Estimated by a model fitted to DFT

compound, theory, remark, work of separation W_sep [J m⁻²]
Fm-3m Rh (100) with a Cmcm YSi (111) overlayer, ML-estimated r2SCAN+rVV10, -, 4.21
Pm-3m YAg (110) with a C2/m NbSb2 (20-1) overlayer, ML-estimated r2SCAN+rVV10, -, 2.31
P-3m1 Pr2O2S (01-11) with a Pnma SrCaGe (001) overlayer, ML-estimated r2SCAN+rVV10, -, 0.7
P4/nmm BiOF(001) on C2/c ZnSiO3(110), ML-estimated r2SCAN+rVV10, -, 0.65
F-43m ScPdSb (110) with a P21/c Ba2TiO4 (001) overlayer, ML-estimated r2SCAN+rVV10, -, 1.09
Fd-3m YIr2 (100) with an I4/mcm Mo2B (001) overlayer, ML-estimated r2SCAN+rVV10, -, 4.81
P6/mmm BaAg5 (0001) with a Pm-3m ScPd3 (111) overlayer, ML-estimated r2SCAN+rVV10, -, 2.55
Fm-3m NaI(110) on Pm-3m PbTiO3(110), ML-estimated r2SCAN+rVV10, -, 0.49
Fm-3m ScAs(100) on P63/mmc ScTe(10-11), ML-estimated r2SCAN+rVV10, -, 0.98
Fm-3m BaO (100) with a Pnma LaLuO3 (100) overlayer, ML-estimated r2SCAN+rVV10, -, 0.85
P6/mmm YB2 (10-10) with a P213 RhSi (111) overlayer, ML-estimated r2SCAN+rVV10, -, 4.79
R-3m B (01-12) with a Fm-3m K2PtCl6 (100) overlayer, ML-estimated r2SCAN+rVV10, -, 1.15
P4/nmm AcOBr (001) with a P63/mmc Hf (10-11) overlayer, ML-estimated r2SCAN+rVV10, this method failed a lab check: work of separation, 0.57
R-3m Sb2Te2Se (0001) with a F-43m CdSe (111)A overlayer, ML-estimated r2SCAN+rVV10, -, 0.27
P63mc Ru7B3(10-10) on R-3m RbDyO2(10-14), ML-estimated r2SCAN+rVV10, this method failed a lab check: work of separation, 1.67
Fm-3m CdF2 (110) with a Fddd InOF (100) overlayer, ML-estimated r2SCAN+rVV10, -, 1.12
Fm-3m YSe (100) with a Fm-3m Co2MnSi (110) overlayer, ML-estimated r2SCAN+rVV10, -, 1.96
Fd-3m ZrW2 (111) with a Pm-3m VRh3 (100) overlayer, ML-estimated r2SCAN+rVV10, -, 5.8
Fm-3m AcH2(111) on Imm2 Cu2SnTe3(101), ML-estimated r2SCAN+rVV10, -, 1.43
Fm-3m LaH2(111) on Pnma SrZnO2(001), ML-estimated r2SCAN+rVV10, this method failed a lab check: work of separation, 1.49
Pmc21 AlGaN2 (100) [wurtzite (11-20)] with a P63/mmc Mg (10-11) overlayer, ML-estimated r2SCAN+rVV10, this method failed a lab check: work of separation, 1.82
I4/mmm TaNi2 (110) with a P63/mmc AuSn (10-11) overlayer, ML-estimated r2SCAN+rVV10, -, 2.76
P4/mmm SrNb4O6(001) on P6/mmm NbAu2(11-20), ML-estimated r2SCAN+rVV10, -, 1.73
Fm-3m CaF2 (111) with a P63/mmc CaIn2P2 (0001) overlayer, ML-estimated r2SCAN+rVV10, -, 0.39